# Learned estimates of DFT results for known or invented materials (not calculations)

With ML-RPBE, we obtain for the (011) Pd₂SiGe surface (No. 11) an adsorption energy of CH3 by RPBE of 0.16 eV.

With ML-DFT (r2SCAN), we obtain for the (100) surface of FeCoSn (F-43m) an adsorption energy of F by r2SCAN of -1.01 eV.

Calculations on the (100) RhNi₂ surface (No. 15) with ML-RPBE yield an adsorption energy of N by RPBE of 0.01 eV.

With ML-RPBE, we obtain for the (001) surface of Ti2As2Zn (I4/mmm) an adsorption energy of Cl by RPBE of -0.73 eV.